## amorphous Mg36Se64
ML-r2SCAN+rVV10 results
remark: a learned potential made the glass
density: 3.92 g/cm³

## amorphous Sb97Zn3 oxide
ML-r2SCAN+rVV10 results
remark: a learned potential made the glass
density: 5.68 g/cm³

## amorphous 39.2Ta2O5–20.8Nb2O5–40SrO (mol%)
ML-r2SCAN+rVV10 results
remark: a learned potential made the glass
density: 6.17 g/cm³

## amorphous 69.1Bi2O3–12.7Al2O3–18.2ZrO2 (mol%)
ML-r2SCAN+rVV10 results
remark: a learned potential made the glass
density: 7.64 g/cm³